Predictions of a model fitted to DFT (not simulated directly).

formula; space group; system; theory; remark; result
CaWO4Br·2H2O; Cmcm; -; ML-HSE06; -; electronic permittivity 2.95
AsIn3P2 (1 0 0) surface; Imm2; -; ML-r²SCAN; -; ionization energy 5.32 eV
Mn9H11NO5S; Immm; -; ML-HSE06; -; predicted band gap 2.64 eV
Al4CaSe7; C2/c; Li at the Ca position (Li_{Ca}); ML-DD-RSH-CAM; further charges may be stable; transition level above valence band (0/-1) 0.83 eV